The following values are all machine-learning estimates of the named functional's results, rather than calculations or measurements. Some random noise has been added.

For a Ru(i)-Cl(i) pair in zinc-blende boron nitride, ML-estimated HSE06 gives the Eb for neutral pair from neutral constituents (positive means attraction) as about 3.7 eV.
Question: For Au_i-Ta_i in θ-Al2O3, what is the association energy (neutral defects, positive if bound) in ML-estimated HSE06? Answer: 2.05 eV.
Applied to a vacancy of Zn next to As on Te's site in ZnTe (F-43m), ML-estimated HSE06 gives the Eb for neutral defects (energy cost of separating the pair) as about -0.19 eV.
Based on ML-estimated HSE06, the pair binding energy (positive if bound) for neutral defects for a Sb-on-O substitution paired with a vanadium-on-Al substitution in alpha-Al2O3 is estimated at 4.9 eV.
ML-estimated HSE06 puts the E_bind for neutral pair from neutral constituents (isolated defects minus complex) for the Al(Ga)–Fe(i) pair in GaN at about 1.09 eV.
The ML-estimated HSE06 value of the binding energy (energy released when two neutral defects form a neutral pair) for a pair of adjacent defects in WSe<sub>2</sub> monolayer comprising a single Ru adatom and H at a site normally held by Se is 2.7 eV.
Q: What is the ML-estimated HSE06 pairing energy (isolated neutral defects minus neutral pair, positive if bound) for a single Si atom replacing S with Ca occupying one W site as its nearest neighbour in WS<sub>2</sub> monolayer? A: about 0.8 eV.
If you need the complex binding energy (neutral pair from neutral constituents, positive means attraction) for the F_i-V_Zr complex in zircon (ZrSiO4), ML-estimated HSE06 gives 3.46 eV.
For a system consisting of the Cu-Zr pair (Cuᵢ–Zrᵢ) in wurtzite gallium(III) nitride (P6₃mc, #186), the ML-estimated HSE06 complex binding energy (> 0 is attractive) for neutral defects is 1.0 eV.
At the ML-estimated HSE06 level, the association energy for neutral defects (energy cost of separating the pair) for a scandium-for-yttrium substitution adjacent to an oxygen monovacancy in cubic Y2O3 (Ia-3) is about 0.8 eV.
For the binding energy (positive if they attract) (between neutral defects) of F at the S position paired with N at the S position in cubic zinc(II) sulfide, ML-estimated HSE06 yields 3.4 eV.
